Estimated by a model fitted to DFT

ML-predicted HSE06 predicts that a complex of Zr on the Al site and a Co interstitial in alpha-alumina in R-3c, rhombohedral has an Eb (energy released on pairing) for n-type limit, EF = Ec of 1.3 eV.
ML-predicted HSE06 gives a complex of a substitutional As atom and a substitutional Se atom in diamond (carbon) an Eb (energy released on pairing) for As_{C} (q = +1) + Se_{C} (q = +1) ⇌ (As_{C}–Se_{C}) (q = +2) of -2.13 eV.
ML-estimated HSE06 gives Ba on Zr's site next to N on O's site in monoclinic ZrO2 in P21/c an Eb (energy released on pairing) for EF = Ev + Eg/2 of -0.19 eV.
ML-estimated HSE06 gives a complex of C on the Si site and a Si vacancy in hafnon (hafnium silicate) an Eb (energy released on pairing) for C_{Si} (q = -2) + V_{Si} (q = -4) ⇌ (C_{Si}–V_{Si}) (q = -6) of -1.7 eV.
ML-estimated HSE06 predicts that a complex of Al on the Ga site and a Co interstitial in GaAs (gallium arsenide) has an Eb (energy released on pairing) for Al_{Ga} (q = 0) + Co_{i} (q = +1) ⇌ (Al_{Ga}–Co_{i}) (q = +1) of 0.03 eV.
surrogate HSE06 gives a complex of Sb on the C site and Sn on the C site in 4H-silicon carbide in P63mc, hexagonal an Eb (energy released on pairing) for Sb_{C} (q = +1) + Sn_{C} (q = +1) ⇌ (Sb_{C}–Sn_{C}) (q = +2) of -0.43 eV.
ML-estimated HSE06 gives a complex of Cu on the Mo site and a S vacancy in 2H-molybdenum disulfide in P63/mmc, hexagonal an Eb (energy released on pairing) for Cu_{Mo} (q = -1) + V_{S} (q = 0) ⇌ (Cu_{Mo}–V_{S}) (q = -1) of 1.4 eV.
ML-predicted HSE06 predicts that a complex of a substitutional Sc atom and a Cr interstitial in Si (silicon) has an Eb (energy released on pairing) for n-type limit, EF = Ec of 0.85 eV.
ML-estimated HSE06 predicts that a complex of a Hf vacancy and an O interstitial in HfO2 (hafnium oxide) in Pca21, orthorhombic has an Eb (energy released on pairing) for V_{Hf} (q = 0) + O_{i} (q = +2) ⇌ (V_{Hf}–O_{i}) (q = +2) of 2.52 eV.
estimated HSE06 gives Cu on Si's site next to Ga on Si's site in α-quartz SiO2 in P3221 an Eb (energy released on pairing) for Cu_{Si} (q = 0) + Ga_{Si} (q = -1) ⇌ (Cu_{Si}–Ga_{Si}) (q = -1) of 0.9 eV.
ML-HSE06 gives a complex of F on the N site and a Co interstitial in h-boron nitride an Eb (energy released on pairing) for neutral pair from neutral constituents of 2.78 eV.
surrogate HSE06 predicts that Na on In's site next to interstitial H in bixbyite In2O3 in Ia-3 has an Eb (energy released on pairing) for Na_{In} (q = -1) + H_{i} (q = +1) ⇌ (Na_{In}–H_{i}) (q = 0) of 1.09 eV.